Predictions of a model fitted to DFT for possibly hypothetical materials (not first-principles results):

ML-DFT (r2SCAN) predicts that a neutral vacant sulfur site in Ir2 Mg1 S4 (space group P1, No. 1) (S-rich limit) has an energy of formation of 2.81 eV. ML-r²SCAN+rVV10 gives Ca2 Cd2 In2 S3 Se2 Te2 (space group P-1, No. 2) a shear modulus of 13.9 GPa. ML-DFT (r2SCAN) predicts that Al16 C21 Ga8 Ti3 (space group R-3m, No. 166) has an average linear thermal expansivity at room temperature of 6.2 10⁻⁶/K. ML-RPBE gives a (01-1) slab of potassium pentavanadate (K3V5O14) (space group P-1, No. 2) a CO adsorption energy (RPBE) of -0.04 eV. ML-r²SCAN+D3 predicts that a-Se37S35Sb18Sc10 (remark: a learned potential made the glass) has an energy of formation per atom of -0.29 eV atom⁻¹. ML-DFT (PBEsol) gives MgRuIr6 (space group P4/mmm) a formation energy per atom of -0.10 eV atom⁻¹. ML-DFT (r2SCAN) gives Ag3 P1 Se4(101) (space group I-42m, No. 121) a specific surface energy of 0.20 J m-2. ML-r²SCAN+rVV10 gives Cl5 Cs2 Cu1 (space group I4mm, No. 107) an effective mass of electrons of 6.8 m₀. ML-DFT (r2SCAN) predicts that Y7Zr33C37 (space group Amm2) has a Drude plasma energy ħΩ_p of 2.49 eV. ML-DFT (r2SCAN) predicts that a dilute Sn impurity in bcc indium has a ΔH_sol (elemental solute reference) of 0.41 eV. ML-r²SCAN+rVV10 gives Sn1 Te4 Ti1(100) (space group P2/m, No. 10) a vacuum work function of 5.19 eV. ML-r²SCAN+rVV10 predicts that amorphous TiO2-doped SiO2 (17 mol% TiO2) (remark: a learned potential made the glass) has a mass density of 2.36 g cm⁻³. ML-DFT (r2SCAN) gives K1 La2 Nb1 O6 (space group C2/m, No. 12) a static relative permittivity of 15.4. ML-r²SCAN with HSE06 band edges predicts that chlorine incorporated on the oxygen sublattice in magnesium molybdate (MgMoO4) (space group P2/c, No. 13) (remark: further charges may be stable) has a (+/0) level relative to the valence band maximum of 3.06 eV. ML-DFT (r2SCAN) gives B7 Fe1 Hf3(110) (space group Cmcm, No. 63) a specific surface energy of 3.00 J m-2. ML-DFT (r2SCAN) predicts that Cr15 O8 S12 Sn3 Ta2 (space group P-42m, No. 111) has a Drude plasma energy ħΩ_p of 1.19 eV.